Read every value below as a machine-learned estimate of what the stated method would give, not as a calculation or measurement. Some random noise has been added.

The surrogate r2SCAN data give the work of separation after relaxation for a film of Sn (100) on Ni₂B (101) with fluorine at 11.3 atoms per nm² at the interface (remark: not checked against measurements) as 1.3 J m⁻².
Entry for Ru (0001) in contact with MoO₂ (010) across an interface containing 9.9 atoms/nm² of fluorine (remark: this method has passed no lab check, and failed one on pairs that react): surrogate r²SCAN+rVV10 work of adhesion (energy per area to part the interface into relaxed surfaces, leaving the impurity where the energy is lower) = 1.72 J m⁻².
Note on the interface between Rh (001) and LiNbO₃ (11-20) containing 1.1e15 atoms/cm² of sulfur (remark: not checked against measurements): work of separation (relaxed separated slabs minus the joined interface, per unit area, with the impurity on its preferred side) with surrogate r2SCAN is 0.06 J m⁻².
For Mg on Ge's site next to interstitial Sc in alpha-quartz GeO2 (P3121), the binding energy (positive if they attract) (between neutral defects) at the surrogate HSE06 level of theory is 7.6 eV.
Surrogate HSE06 predicts the binding energy (positive if bound) for neutral pair from neutral constituents for Cd on In's site next to interstitial Zr in InGaZnO4 (P2/m, an ordered alloy) to be about 3.84 eV.
For reference, the surrogate r²SCAN+rVV10 relaxed work of separation (cost per unit area of detaching the film, with the impurity on the more favourable face) for the Cu (111)/LiTaO₃ (10-10) boundary decorated with 1.3e15 manganese atoms per square centimetre (remark: this method failed a lab check: a work of adhesion's change between two substrates) is 1.6 J m⁻².
Our surrogate HSE06 estimate of the E_bind (positive if bound) for neutral defects for the (Br_F–Cuᵢ) defect complex in fluorite CaF₂ is about 0.2 eV.
Note that the surrogate r2SCAN segregation energy for a single tin atom replacing Si at an interface site in the CrGe/Si (111) stack (remark: an idealized interface) is -0.8 eV.
According to surrogate r²SCAN+rVV10, the relaxed separation work for the Sn (100)/C-terminated WC (0001) interface with phosphorus at a coverage of 1/2 ML (remark: this method has passed no lab check, and failed one on pairs that react) equals 0.8 J m⁻².
The E_b (positive if bound) for neutral pair from neutral constituents that surrogate HSE06 assigns to a substitutional P impurity at the C site neighboring interstitial vanadium in 4H-SiC is about 0.6 eV.
For germanium on the Si sublattice at the junction of Hf₂Au (relaxed from COD 1510176) and Si (110) (remark: an idealized interface), surrogate r2SCAN gives the segregation energy (energy change on moving the dopant from inside the semiconductor to its most stable interface site) as -0.1 eV.
The predicted relaxed separation work (lower of the values for leaving the impurity on the film or on the substrate) for a layer of Ca (001) on a substrate of ReB₂ (11-20) with an amount of zirconium equivalent to 0.62 ML sandwiched between them (remark: not checked against measurements), using surrogate r2SCAN, is 1.86 J m⁻².
The pair binding energy (neutral defects, energy released on pairing) that surrogate HSE06 assigns to a Zn interstitial complexed with Bi at the S position in molybdenite (molybdenum(IV) sulfide) (P63/mmc) is 0.78 eV.
For substitutional arsenic on the Ge site at an interface site in the Pt/Ge (110) stack (remark: an idealized interface), surrogate r2SCAN gives the segregation energy (final minus initial energy as the dopant leaves the semiconductor interior for the best interface site) as -1.09 eV.
When Bi (0001) on baddeleyite-type ZrO₂ (-111) with chlorine at an areal density of 9.8 nm^-2 where the two meet (remark: this method failed a lab check: a work of adhesion's change between two substrates) is treated with surrogate r²SCAN+rVV10, the work of adhesion (energy per area to part the interface into relaxed surfaces, leaving the impurity where the energy is lower) is 0.5 J m⁻².
For zinc at an interstitial site at the Ge (110) face beneath a layer of V₃Si (remark: an idealized interface), the surrogate r2SCAN dopant segregation energy is -2.4 eV.
